Surrogate-model predictions

* α-quartz silica, diffusion of interstitial nitrogen, +1 charge state: ML-DFT (r2SCAN) migration barrier 1.36 eV
* bixbyite In2O3 (Ia-3), Fe on In's site next to interstitial Co: surrogate hybrid DFT (HSE06) pair binding energy (isolated defects minus complex) for Fe_In⁰ + Coᵢ²⁺ ⇌ (Fe_In–Coᵢ)²⁺ 0.49 eV
* wurtzite AlN (P63mc), P on N's site next to interstitial H: estimated hybrid DFT (HSE06) (remark: shallow levels aren't counted) (+/-) defect level above the top of the valence band 3.41 eV
* orthorhombic yttrium fluoride, diffusion of interstitial hafnium, +2 charge state: ML-estimated hybrid DFT (HSE06) migration barrier 1.78 eV
* alpha-SnO (P4/nmm), C on O's site next to C on O's site: estimated hybrid DFT (HSE06) (remark: shallow levels aren't counted) (+/0) defect level above the top of the valence band 0.5 eV
* monoclinic HfO2 (P21/c), interstitial Cu next to interstitial Li: ML-estimated hybrid DFT (HSE06) (remark: shallow levels aren't counted) (2+/0) defect level above the top of the valence band 4.52 eV
* A-type lanthanum oxide, Naᵢ–C_O: ML-hybrid DFT (HSE06) (remark: shallow levels aren't counted) (7+/5+) defect level above the top of the valence band 2.35 eV
* InGaZnO4 (P2/m), B on Zn's site next to La on Zn's site, an ordered alloy: estimated hybrid DFT (HSE06) pair binding energy (isolated defects minus complex) for neutral pair from neutral constituents 0.06 eV
* sinoite (disilicon dinitride oxide), Naᵢ–O_Si: estimated hybrid DFT (HSE06) (remark: shallow levels aren't counted) (+/0) defect level above the top of the valence band 2.63 eV
* InP (F-43m), C migration by the interstitial mechanism, zinc-blende, charge -2: ML-predicted DFT (r2SCAN) migration barrier 1.21 eV
* h-boron nitride, Cuᵢ–v_N: ML-predicted hybrid DFT (HSE06) pair binding energy (isolated defects minus complex) for Fermi level at the valence band maximum -0.59 eV
* gallium nitride, v_Ga–Ta_Ga: ML-predicted hybrid DFT (HSE06) pair binding energy (isolated defects minus complex) for Ta_Ga²⁺ + v_Ga⁻ ⇌ (Ta_Ga–v_Ga)⁺ 1.88 eV
* beta-silicon nitride, Zn_Si–Br_N: ML-predicted hybrid DFT (HSE06) pair binding energy (isolated defects minus complex) for Br_N⁰ + Zn_Si²⁻ ⇌ (Br_N–Zn_Si)²⁻ 0.91 eV
* rutile SnO2 (P42/mnm), As on O's site next to interstitial K: ML-predicted hybrid DFT (HSE06) pair binding energy (isolated defects minus complex) for Fermi level at the valence band maximum -1.25 eV
* alpha-Al2O3 (R-3c), Cl on O's site next to P on O's site: ML-predicted hybrid DFT (HSE06) (remark: shallow levels aren't counted) (2+/+) defect level above the top of the valence band 2.53 eV
* monoclinic zirconia (P2₁/c), Nb_Zr–Ga_O: estimated hybrid DFT (HSE06) (remark: shallow levels aren't counted) (6+/4+) defect level above the top of the valence band 1.91 eV
* β-gallium oxide, diffusion of interstitial tungsten, +2 charge state: ML-estimated DFT (r2SCAN) migration barrier 1.2 eV
* 4H-silicon carbide (P6₃mc), Ti_Si–Cl_Si: surrogate hybrid DFT (HSE06) pair binding energy (isolated defects minus complex) for Cl_Si⁻ + Ti_Si⁻ ⇌ (Cl_Si–Ti_Si)²⁻ 0.65 eV
* α-quartz germanium dioxide, diffusion of interstitial antimony, +1 charge state: estimated hybrid DFT (HSE06) migration barrier 0.8 eV
* anatase titanium dioxide, Si_O–Ge_Ti: estimated hybrid DFT (HSE06) pair binding energy (isolated defects minus complex) for neutral pair from neutral constituents 0.74 eV
* ordered Hf₀.₅Zr₀.₅O₂ (Pc), Oᵢ–N_O, an ordered alloy: ML-estimated hybrid DFT (HSE06) pair binding energy (isolated defects minus complex) for N_O⁵⁺ + Oᵢ⁰ ⇌ (N_O–Oᵢ)⁵⁺ 2.27 eV
* zinc-blende Si₀.₅Ge₀.₅, Hᵢ–Be_Ge, an ordered alloy: ML-estimated hybrid DFT (HSE06) pair binding energy (isolated defects minus complex) for Be_Ge²⁻ + Hᵢ⁺ ⇌ (Be_Ge–Hᵢ)⁻ 1.28 eV
* CaF2 (Fm-3m), Ge on Ca's site next to interstitial O: ML-predicted hybrid DFT (HSE06) pair binding energy (isolated defects minus complex) for neutral pair from neutral constituents 4.03 eV
* silicon, diffusion of interstitial nitrogen, neutral: ML-predicted DFT (r2SCAN) migration barrier 1.14 eV
* germanium, Zn_Ge–I_Ge: surrogate hybrid DFT (HSE06) pair binding energy (isolated defects minus complex) for I_Ge³⁺ + Zn_Ge²⁻ ⇌ (I_Ge–Zn_Ge)⁺ 2.09 eV
* rock-salt titanium carbide, diffusion of interstitial helium: estimated DFT (r2SCAN) migration barrier 0.9 eV
* zircon-type ZrSiO₄, diffusion of interstitial lanthanum, +3 charge state: surrogate DFT (r2SCAN) migration barrier 1.41 eV
* C (Fd-3m), S migration by the vacancy mechanism, diamond-cubic, on C's site, paired with a vacancy of C, charge -1: ML-estimated DFT (r2SCAN) migration barrier 7.24 eV
* zinc oxide, Zr_Zn–Cu_Zn: estimated hybrid DFT (HSE06) pair binding energy (isolated defects minus complex) for Cu_Zn⁰ + Zr_Zn²⁺ ⇌ (Cu_Zn–Zr_Zn)²⁺ 0.15 eV
* zircon-type hafnium silicate, diffusion of interstitial vanadium, +1 charge state: surrogate hybrid DFT (HSE06) migration barrier 0.91 eV
* bixbyite yttrium oxide, cadmium–vacancy pair moving on the yttrium sublattice, -3 charge state: estimated DFT (r2SCAN) migration barrier 2.52 eV